However they are worded, all statements below give machine-learned estimates of the named method's results, not calculations or measurements. Some random noise has been added.

Result for F on Ge's site next to interstitial Na in zinc-blende SiGe (F-43m, an ordered alloy), ML-predicted hybrid DFT (HSE06) level, pair binding energy for neutral pair from neutral constituents (> 0 is attractive): 1.83 eV.
According to ML-predicted hybrid DFT (HSE06), the binding energy Eb (neutral defects, energy cost of separating the pair) for a complex of a substitutional Cd dopant and a substitutional Sn dopant in Si (elemental silicon) equals about 0.5 eV.
Property: sequential binding energy (energy with which the preformed neutral cluster holds one further neutral interstitial); system: iron at an interstitial site attached to a vacant site bordered by two Ge in substitutional positions in silicon-I; ML-predicted hybrid DFT (HSE06) value: 4.2 eV.
With exchange and correlation described by ML-predicted hybrid DFT (HSE06), the E_bind (neutral pair from neutral constituents, positive if bound) for Nb on Si's site next to interstitial Ta in diamond cubic Si (Fd-3m) is about 2.0 eV.
For the pair binding energy (isolated defects minus complex) for neutral pair from neutral constituents of the B–Ta complex (B_i–Ta_i) in silicon (Si), ML-predicted hybrid DFT (HSE06) yields 2.0 eV.
The E_bind for neutral pair from neutral constituents (positive if bound) obtained with ML-predicted hybrid DFT (HSE06) for a pair made of Te at a substitutional site and Zn in an interstitial position (Te_Ge–Zn_i) in diamond-cubic germanium is 0.41 eV.
The ML-predicted hybrid DFT (HSE06) result for the pairing energy (isolated defects minus complex) for neutral defects of yttrium substituting for silicon complexed with sulfur substituting for germanium in zinc-blende Si0.5Ge0.5 (ordered arrangement of the alloy atoms) is 3.2 eV.
For the defect in diamond cubic Si (Fd-3m) made by adding interstitial iron to the P4V complex, the trap binding energy (last interstitial only, all species neutral, positive if trapped) expected from ML-predicted hybrid DFT (HSE06) is 2.6 eV.
For the vacancy-dopant cluster Al3V in diamond-cubic Ge (Fd-3m) after capturing an extra silver atom between lattice sites, the neutral-interstitial binding energy at the ML-predicted hybrid DFT (HSE06) level of theory is 3.3 eV.
ML-predicted hybrid DFT (HSE06) | the B_Si-Hf_Si complex in diamond cubic elemental silicon | binding energy (positive if they attract) (between neutral defects) | 1.0 eV
The short answer is that the ML-predicted hybrid DFT (HSE06) binding energy of the added interstitial for diamond cubic Si (Fd-3m) containing one nickel atom in an interstitial position attached to the vacancy-centred Ga4V cluster (remark: all defects neutral) is about 1.2 eV.
When interstitial Co next to interstitial Ta in zinc-blende SiGe (F-43m, an ordered alloy) is treated with ML-predicted hybrid DFT (HSE06), the association energy for neutral pair from neutral constituents (energy cost of separating the pair) is 1.5 eV.
ML-predicted hybrid DFT (HSE06) predicts the binding energy for neutral defects (positive if bound) for substitutional S paired with substitutional Sc (S$_\text{Si}$–Sc$_\text{Si}$) in diamond cubic Si (Fd$\bar{3}$m, cubic) to be 2.7 eV.
